Properties predicted by machine learning for known or invented materials (not simulated directly).

Compound, Method, Remark, Result
InGaAs2(100) [zincblende (110)] covered by SnSb2Te4(0001), ML-r2SCAN+rVV10, this method failed a lab check, interface separation energy 0.31 J/m^2
amorphous Zr59Fe41 oxynitride with 28% N, ML-r2SCAN+rVV10, a learned potential made the glass, volumetric mass density 5.51 g/cm³